Estimated by a model fitted to DFT

[estimated r2SCAN] AlN, Pt_int^+2, wurtzite: diffusion barrier = 1.65 eV